Machine-learning estimates for known or invented materials (not simulated directly).

formula  space group  method  B0 [GPa]
Rb2NaCoI6  P2/c  ML-DFT-r2SCAN  12